Estimated by a model fitted to DFT

compound & space group & case & method & remark & (-3/-4) thermodynamic transition level above the valence band edge [eV] \\
\hline
monoclinic zirconium oxide & P21/c & nickel on the zirconium site complexed with copper on the zirconium site (NiZr–CuZr) & ML-predicted HSE & shallow levels aren't counted & 2.52 \\